Surrogate-model predictions

Crystal	Functional	Remark	Work of separation [J/m²]
Fm-3m Cu(111) on Cc Ga2Se3(010)	surrogate r2SCAN+rVV10	this method failed a lab check: work of separation	1.31
I4/mmm TiGa3(101) on Imma BaAg2(011)	surrogate r2SCAN+rVV10	-	1.62